Estimated by a model fitted to DFT

Formula & Space group & Case & Theory & Result \\
\hline
zinc-blende GaAs & F-43m & Al on Ga's site next to Zn on Ga's site & ML-estimated HSE06 hybrid DFT & association energy (energy cost of separating the pair) for Al$_\text{Ga}^{×}$ + Zn$_\text{Ga}$′ → (Al$_\text{Ga}$–Zn$_\text{Ga}$)′ 0 eV \\
gallium mononitride & - & Sc dopant on a Ga site paired with an Y dopant on a Ga site (Sc$_\text{Ga}$–Y$_\text{Ga}$) & ML-estimated HSE06 hybrid DFT & association energy (energy cost of separating the pair) for Fermi level at the valence band maximum 0 eV \\
HfSiO4 & I41/amd & F on O's site next to Zr on Si's site & surrogate HSE06 hybrid DFT & association energy (energy cost of separating the pair) for F$_\text{O}^{•}$ + Zr$_\text{Si}^{×}$ → (F$_\text{O}$–Zr$_\text{Si}$)$^{•}$ 0.48 eV \\
low quartz (silicon(IV) oxide) & - & Re dopant on a Si site paired with an Y dopant on a Si site (Re$_\text{Si}$–Y$_\text{Si}$) & surrogate HSE06 hybrid DFT & association energy (energy cost of separating the pair) for Re$_\text{Si}^{•}$ + Y$_\text{Si}$′ → (Re$_\text{Si}$–Y$_\text{Si}$)$^{×}$ 1.37 eV \\
cubic boron monoarsenide & F-43m & Sb dopant on a B site paired with a Sn dopant on a B site (Sb$_\text{B}$–Sn$_\text{B}$) & surrogate HSE06 hybrid DFT & association energy (energy cost of separating the pair) for neutral pair from neutral constituents -0.17 eV \\
alpha-aluminium oxide & R-3c & Cu interstitial paired with the Na interstitial (Cu$_\text{i}$–Na$_\text{i}$) & ML-HSE06 hybrid DFT & association energy (energy cost of separating the pair) for Cu$_\text{i}^{•}$ + Na$_\text{i}^{•}$ → (Cu$_\text{i}$–Na$_\text{i}$)$^{••}$ -0.14 eV \\
gallium monophosphide & - & Hf dopant on a Ga site paired with a Re dopant on a Ga site (Hf$_\text{Ga}$–Re$_\text{Ga}$) & ML-HSE06 hybrid DFT & association energy (energy cost of separating the pair) for neutral pair from neutral constituents 0.91 eV \\
monoclinic HfO2 & P21/c & interstitial H next to interstitial vanadium (V, which isn't a vacancy) & estimated HSE06 hybrid DFT & association energy (energy cost of separating the pair) for H$_\text{i}^{•}$ + vanadium$_\text{i}^{•}$ → (H$_\text{i}$–vanadium$_\text{i}$)$^{••}$ 0.06 eV \\
anatase titanium(IV) oxide & - & Mo dopant on a Ti site paired with an O vacancy defect (Mo$_\text{Ti}$–Vac$_\text{O}$) & surrogate HSE06 hybrid DFT & association energy (energy cost of separating the pair) for Mo$_\text{Ti}^{×}$ + Vac$_\text{O}^{••}$ → (Mo$_\text{Ti}$–Vac$_\text{O}$)$^{••}$ 0.15 eV \\
MgO & Fm-3m & Sc on Mg's site next to Zn on Mg's site & estimated HSE06 hybrid DFT & association energy (energy cost of separating the pair) for neutral pair from neutral constituents 0.47 eV \\
indium gallium zinc oxide & P2/m & Ga-on-Zn antisite paired with a Sr dopant on a Ga site (Ga$_\text{Zn}$–Sr$_\text{Ga}$), alloy with ordered site occupancy & ML-predicted HSE06 hybrid DFT & association energy (energy cost of separating the pair) for Ga$_\text{Zn}^{•}$ + Sr$_\text{Ga}$′ → (Ga$_\text{Zn}$–Sr$_\text{Ga}$)$^{×}$ 0.4 eV \\
cubic Sc2O3 & Ia-3 & interstitial K next to interstitial Sc & ML-predicted HSE06 hybrid DFT & association energy (energy cost of separating the pair) for K$_\text{i}^{•}$ + Sc$_\text{i}$′ → (K$_\text{i}$–Sc$_\text{i}$)$^{×}$ 0.88 eV \\